Neural-network predictions for materials that may not exist (not simulated directly):

| formula | symmetry | functional | remark | maximum local spin magnetic moment μ$_{spin}$ within a sphere [μB] |
|---|---|---|---|---|
| PuCoC2 | Amm2 | ML-r2SCAN meta-GGA | - | 4.61 |
| LaMn$_{4}$Ag$_{8}$ | No. 139 | ML-r2SCAN meta-GGA | - | 4.14 |
| MnPd$_{5}$Pt$_{6}$ | No. 10 | ML-r2SCAN meta-GGA | - | 4.13 |
| GdMn$_{3}$V$_{4}$O$_{12}$ | No. 14 | ML-r2SCAN+U | - | 6.39 |
| Ta$_{7}$Zn$_{3}$In$_{7}$Ir$_{9}$ | No. 65 | ML-r2SCAN meta-GGA | - | 0.30 |
| Nb$_{2}$VPd | No. 123 | ML-r2SCAN meta-GGA | - | 0.99 |
| CaNi$_{2}$Rh$_{9}$ | No. 191 | ML-r2SCAN meta-GGA | - | 0.71 |
| La$_{4}$Fe$_{3}$C$_{5}$ | No. 12 | ML-r2SCAN meta-GGA | - | 2.16 |
| ErMnFeGe2 | Aem2 | ML-r2SCAN meta-GGA | 4f moments left out | 3.30 |
| BaAcMnTaO6 | Pc | ML-r2SCAN+U | - | 4.23 |
| Y₂FeAgN | P4/mmm | ML-r2SCAN meta-GGA | - | 2.20 |
| BaCrSn(PO$_{4}$)$_{3}$ | No. 148 | ML-r2SCAN+U | - | 2.42 |
| LaNiHfO6 | P312 | ML-r2SCAN+U | - | 0.83 |
| LaCo(BrO$_{4}$)$_{2}$ | No. 12 | ML-r2SCAN+U | - | 2.46 |
| CoGa$_{3}$Au$_{4}$ | No. 140 | ML-r2SCAN meta-GGA | - | 1.59 |
| Pa$_{2}$Cr$_{2}$Ni$_{3}$Ge$_{2}$O$_{15}$ | No. 1 | ML-r2SCAN+U | - | 2.36 |